formula & functional & remark & result \\
\hline
W3V gate electrode on amorphous hafnium silicate & ML-r2SCAN meta-GGA & a learned potential made the glass; this method failed a lab check & effective metal work function 4.19 eV \\
β-AlGaO3/β-Ga2O3 heterostructure, strained to β-Al0.5In0.25Ga1.25O3 (001) & an ML model of a dielectric-dependent hybrid with spin–orbit coupling & this method failed a lab check & barrier height for holes going from β-AlGaO3 to β-Ga2O3 -0.10 eV \\